# Approximate values from a learned model (not first-principles results)

With an ML model of a learned potential, we obtain for a-Ge-Al-O-N (cation ratio Ge:Al = 78:22, N/(N+O) = 0.14) a density of 3.46 g/cc.
With an ML model of a learned potential, we obtain for a-Mg0.57Si0.34Ti0.09Ox a density of 2.84 g/cc.
Calculations on a-Ge–Si–As–Se (3 at.% Ge, 17 at.% Si, 50 at.% As and 30 at.% Se) with an ML model of a learned potential yield a density of 3.89 g/cc.
Calculations on a-Al0.55Ta0.2Ti0.13Ga0.12Ox with an ML model of a learned potential yield a density of 4.47 g/cc.
With an ML model of a learned potential, we obtain for amorphous Ga70Al18Sc12 oxide a density of 4.03 g/cc.
Calculations on a-Si-Ta-Ti-O-N (cation ratio Si:Ta:Ti = 65:23:12, N/(N+O) = 0.09) with an ML model of a learned potential yield a density of 3.53 g/cc.
Calculations on a-Mg0.52Si0.3Al0.12Ta0.06Ox with an ML model of a learned potential yield a density of 3.23 g/cc.
Calculations on amorphous gallium yttrium oxide (Y/(Ga+Y) = 0.12) with an ML model of a learned potential yield a density of 4.39 g/cc.
With an ML model of a learned potential, we obtain for amorphous S92Ti8 oxide a density of 2.98 g/cc.
With an ML model of a learned potential, we obtain for amorphous Ge33Si6S61 a density of 2.81 g/cc.
With an ML model of a learned potential, we obtain for a-Al-Si-Ti-O-N (cation ratio Al:Si:Ti = 48:44:8, N/(N+O) = 0.37) a density of 2.88 g/cc.
Calculations on a-Al0.56Si0.34Sc0.1Ox with an ML model of a learned potential yield a density of 2.72 g/cc.
With an ML model of a learned potential, we obtain for amorphous Ge27Ga4Si69 a density of 4.13 g/cc.
With an ML model of a learned potential, we obtain for a-Ge0.5Mg0.47Ti0.03Ox a density of 3.47 g/cc.
With an ML model of a learned potential, we obtain for a-Ge–Sb–Te–Se (43 at.% Ge, 5 at.% Sb, 37 at.% Te and 15 at.% Se) a density of 5.27 g/cc.
Calculations on a-Si-Al-O-N (cation ratio Si:Al = 67:33, N/(N+O) = 0.36) with an ML model of a learned potential yield a density of 2.72 g/cc.
With an ML model of a learned potential, we obtain for amorphous Ga9Ge5Se86 a density of 4.17 g/cc.
With an ML model of a learned potential, we obtain for amorphous Ge23Te39Se38 a density of 4.69 g/cc.
With an ML model of a learned potential, we obtain for amorphous Ti38Al34As28 oxide a density of 3.66 g/cc.
Calculations on amorphous Sb19S13Te68 with an ML model of a learned potential yield a density of 5.67 g/cc.
Calculations on a-Si–Te–S (17 at.% Si, 7 at.% Te and 76 at.% S) with an ML model of a learned potential yield a density of 2.12 g/cc.
Calculations on a-Ge–Te–Se (17 at.% Ge, 51 at.% Te and 32 at.% Se) with an ML model of a learned potential yield a density of 4.91 g/cc.
Calculations on a-Ge–As (24 at.% Ge and 76 at.% As) with an ML model of a learned potential yield a density of 4.68 g/cc.
With an ML model of a learned potential, we obtain for amorphous Ga24As22S27Se27 a density of 3.98 g/cc.
Calculations on a-Si-Al-Y-O-N (cation ratio Si:Al:Y = 37:32:31, N/(N+O) = 0.15) with an ML model of a learned potential yield a density of 3.59 g/cc.
With an ML model of a learned potential, we obtain for a-Ge-Ti-O-N (cation ratio Ge:Ti = 71:29, N/(N+O) = 0.12) a density of 3.70 g/cc.
Calculations on a-Ga–Ge–Si–Te (6 at.% Ga, 27 at.% Ge, 16 at.% Si and 51 at.% Te) with an ML model of a learned potential yield a density of 4.84 g/cc.
With an ML model of a learned potential, we obtain for a-Si–Sb–Se (7 at.% Si, 4 at.% Sb and 89 at.% Se) a density of 4.00 g/cc.
Calculations on a-Si-Al-Y-O-N (cation ratio Si:Al:Y = 74:21:5, N/(N+O) = 0.4) with an ML model of a learned potential yield a density of 2.86 g/cc.
With an ML model of a learned potential, we obtain for a-Si0.44Mg0.28Al0.15Sc0.13Ox a density of 2.72 g/cc.
With an ML model of a learned potential, we obtain for amorphous Si73La21Ti6 oxynitride with 33% N a density of 3.61 g/cc.
Calculations on a-Al-Si-O-N (cation ratio Al:Si = 53:47, N/(N+O) = 0.39) with an ML model of a learned potential yield a density of 2.84 g/cc.